Estimated by a model fitted to DFT

Compound & Space group & System & Method & Remark & Result \\
\hline
2H-MoS$_{2}$ & - & defect pair of W incorporated on the Mo sublattice and Cu at an interstitial site & estimated HSE06 hybrid DFT & - & binding energy E$_{b}$ (E$_{F}$ at midgap, energy cost of separating the pair) -0.02 eV \\
monoclinic ZrO$_{2}$ & P2$_{1}$/c & defect pair of Sc incorporated on the Zr sublattice and interstitial Zr & estimated HSE06 hybrid DFT & - & binding energy E$_{b}$ (neutral defects, energy cost of separating the pair) 4.55 eV \\
La2O3 & P-3m1 & Ag migration by the interstitial mechanism, hexagonal, charge +2 & estimated r2SCAN meta-GGA & - & migration barrier 1.14 eV \\
cubic In$_{2}$O$_{3}$ & - & defect pair of N incorporated on the O sublattice and P incorporated on the In sublattice & estimated HSE06 hybrid DFT & - & binding energy E$_{b}$ ($\mathrm{N_{O}}^{•••}$ + $\mathrm{P_{In}}^{••}$ → ($\mathrm{N_{O}}$–$\mathrm{P_{In}}$)$^{•••••}$, energy cost of separating the pair) 0.14 eV \\
orthorhombic YF$_{3}$ & Pnma & $\mathrm{N_{i}}$ migration, orthorhombic, singly negative & surrogate r2SCAN meta-GGA & - & migration barrier 0.79 eV \\
CuAu-I ordered In$_{0.5}$Ga$_{0.5}$As & P$\bar{4}$m2 & arsenic–indium divacancy, an ordered alloy & surrogate HSE06 hybrid DFT & shallow levels aren't counted & (2-/0) defect level above the top of the valence band 0.56 eV \\
zincblende Si$_{0.5}$Ge$_{0.5}$ & - & defect pair of Na incorporated on the Ge sublattice and a vacancy on the Si sublattice, an ordered alloy & surrogate HSE06 hybrid DFT & - & binding energy E$_{b}$ ($\mathrm{Na_{Ge}}$′ + $\mathrm{V_{Si}}$′ → ($\mathrm{Na_{Ge}}$–$\mathrm{V_{Si}}$)′′, energy cost of separating the pair) 1.99 eV \\
cuprite (Cu$_{2}$O) & - & defect pair of Cl incorporated on the O sublattice and P incorporated on the Cu sublattice & ML-HSE06 hybrid DFT & - & binding energy E$_{b}$ (neutral defects, energy cost of separating the pair) 0.96 eV \\
cubic Y$_{2}$O$_{3}$ & - & defect pair of W incorporated on the Y sublattice and F at an interstitial site & ML-HSE06 hybrid DFT & - & binding energy E$_{b}$ ($\mathrm{W_{Y}}^{•••}$ + $\mathrm{F_{i}}$′ → ($\mathrm{W_{Y}}$–$\mathrm{F_{i}}$)$^{••}$, energy cost of separating the pair) 1.22 eV \\
α-quartz SiO$_{2}$ & P3$_{2}$21 & defect pair of K incorporated on the Si sublattice and Mg incorporated on the Si sublattice & surrogate HSE06 hybrid DFT & - & binding energy E$_{b}$ (neutral defects, energy cost of separating the pair) 2.43 eV \\
diamond-cubic Ge & Fd-3m & Mg on Ge's site next to S on Ge's site & ML-HSE06 hybrid DFT & - & binding energy E$_{b}$ ($\mathrm{Mg_{Ge}}$′′ + $\mathrm{S_{Ge}}^{••}$ → ($\mathrm{Mg_{Ge}}$–$\mathrm{S_{Ge}}$)$^{×}$, energy cost of separating the pair) 1.97 eV \\
orthorhombic Si$_{2}$N$_{2}$O & Cmc2$_{1}$ & $\mathrm{Zr_{i}}$ migration, orthorhombic, net charge 0 & estimated r2SCAN meta-GGA & - & migration barrier 0.93 eV \\